ML-r2SCAN+rVV10 with HSE06 band edges gives monolayer BiOCl on MoSi2(110) (remark: this method failed a lab check) an n-type SBH of -0.45 eV.
ML-r2SCAN+rVV10 with HSE06 band edges gives ML MoSe$_{2}$ supported on ZrSiTe (remark: this method failed a lab check) an n-type SBH of 1.16 eV.
ML-r2SCAN+rVV10 with HSE06 band edges gives ML BiOBr supported on Cu(111) (remark: this method failed a lab check) an n-type SBH of -0.41 eV.
ML-r2SCAN+rVV10 with HSE06 band edges gives ML MoSi$_{2}$N$_{4}$ supported on Ir(110) (remark: this method failed a lab check) an n-type SBH of 0.28 eV.
ML-r2SCAN+rVV10 with HSE06 band edges predicts that ML Bi$_{2}$Se$_{3}$ supported on NbS$_{2}$ (remark: this method failed a lab check) has an n-type SBH of 0.52 eV.
ML-r2SCAN+rVV10 with HSE06 band edges predicts that ML WS$_{2}$ supported on In(101) (remark: this method failed a lab check) has an n-type SBH of 0.35 eV.
ML-r2SCAN+rVV10 with HSE06 band edges predicts that ML SnSe supported on Pb(100) (remark: this method failed a lab check) has an n-type SBH of 0.65 eV.
ML-r2SCAN+rVV10 with HSE06 band edges predicts that ML Bi$_{2}$Se$_{3}$ supported on 1T-TaS$_{2}$ (remark: this method failed a lab check) has an n-type SBH of -0.20 eV.
ML-r2SCAN+rVV10 with HSE06 band edges gives monolayer Bi2Te3 on Ir(111) (remark: this method failed a lab check) an n-type SBH of -0.59 eV.
ML-r2SCAN+rVV10 with HSE06 band edges gives monolayer SnO on NbC(100) (remark: this method failed a lab check) an n-type SBH of 1.34 eV.
ML-r2SCAN+rVV10 with HSE06 band edges gives monolayer BiOBr on As(0001) (remark: this method failed a lab check) an n-type SBH of -0.14 eV.
ML-r2SCAN+rVV10 with HSE06 band edges gives ML MoS$_{2}$ supported on NbN(100) (remark: this method failed a lab check) an n-type SBH of 0.26 eV.
ML-r2SCAN+rVV10 with HSE06 band edges gives ML BiOCl supported on W(110) (remark: this method failed a lab check) an n-type SBH of -0.41 eV.
ML-r2SCAN+rVV10 with HSE06 band edges predicts that monolayer GaTe on Bi(01-12) (remark: this method failed a lab check) has an n-type SBH of 0.59 eV.
ML-r2SCAN+rVV10 with HSE06 band edges predicts that ML MoSe$_{2}$ supported on Td-MoTe$_{2}$ (remark: this method failed a lab check) has an n-type SBH of 0.94 eV.
ML-r2SCAN+rVV10 with HSE06 band edges predicts that ML GaSe supported on Ag(111) (remark: this method failed a lab check) has an n-type SBH of 0.59 eV.
ML-r2SCAN+rVV10 with HSE06 band edges gives ML GaTe supported on ZrSiS (remark: this method failed a lab check) an n-type SBH of 1.21 eV.
ML-r2SCAN+rVV10 with HSE06 band edges gives monolayer HfS2 on Ag(111) (remark: this method failed a lab check) an n-type SBH of 0.24 eV.
ML-r2SCAN+rVV10 with HSE06 band edges gives ML α-In$_{2}$Se$_{3}$ (octahedral In down) supported on IrTe$_{2}$ (remark: this method failed a lab check) an n-type SBH of -0.16 eV.
ML-r2SCAN+rVV10 with HSE06 band edges predicts that ML GaTe supported on CoSi$_{2}$(110) (remark: this method failed a lab check) has an n-type SBH of 0.64 eV.
ML-r2SCAN+rVV10 with HSE06 band edges gives ML MoSi$_{2}$N$_{4}$ supported on CoSi$_{2}$(110) (remark: this method failed a lab check) an n-type SBH of 1.14 eV.
ML-r2SCAN+rVV10 with HSE06 band edges gives ML TiS$_{3}$ supported on Co(10$\bar{1}$0) (remark: this method failed a lab check) an n-type SBH of 0.14 eV.
ML-r2SCAN+rVV10 with HSE06 band edges gives ML MoSSe (Se side down) supported on RhTe$_{2}$ (remark: this method failed a lab check) an n-type SBH of 1.19 eV.
ML-r2SCAN+rVV10 with HSE06 band edges gives monolayer WSSe (Se side down) on Zn(0001) (remark: this method failed a lab check) an n-type SBH of 0.84 eV.